Estimates, from a fitted model

For each compound: ML-estimated elastic constant C11 [GPa]; ML-estimated thermal conductivity [W m⁻¹ K⁻¹]
F$_{2}$ = 6.3 2.33
TlIn = 41.3 51
Al0.8Co6.32Fe0.176W0.704 (Pm-3m) = 252 18.5
Dy$_{0.2}$Gd$_{0.8}$ = 66 6.7
BaMg = 26.9 16.4
Tl$_{0.99}$Pb$_{0.01}$ = 39.5 37.8
KCaF$_{3}$ = 111 4.44
V$_{0.285}$Fe$_{0.665}$O (Fm-3m, cubic) = 243 5.8
GaO = 140 20.1
CaHgCl$_{4}$ = 42.3 0.71
CrRuNi = 339 31.6
Nb0.8Ru0.2 (Pm-3n) = 330 35.9
Al0.8Co6.1304Fe0.1896N0.88 = 264 16.1
Fe$_{3.3}$Sn$_{0.96}$Ge$_{0.04}$ = 173 12.6
Sc$_{8}$Tl = 105 5.3
Ta$_{10.46}$Pd$_{2.54}$ = 307 25.8